Estimates from a network trained on simulations for known or invented materials (not calculations)

Crystal  Functional  Mass density (ρ) [g/cc]
amorphous yttrium gallium oxynitride (Ga/(Y+Ga) = 0.39, N/(N+O) = 0.28)  an ML model of a learned potential  4.86
a-As₀.₄₃S₀.₄Si₀.₁₇  an ML model of a learned potential  2.83
a-Se₀.₇Si₀.₁₅Ge₀.₀₉Te₀.₀₆  an ML model of a learned potential  3.65
amorphous Si57Mg43 oxynitride with 7% N  an ML model of a learned potential  2.60
amorphous Mg65Al28Ta7 oxide  an ML model of a learned potential  3.58
a-Se₀.₄₉Te₀.₃As₀.₁₁S₀.₁  an ML model of a learned potential  4.59
a-Si₀.₇La₀.₂₆Ti₀.₀₄O₁.₈₇  an ML model of a learned potential  3.36
amorphous Si42Ga10Se48  an ML model of a learned potential  3.59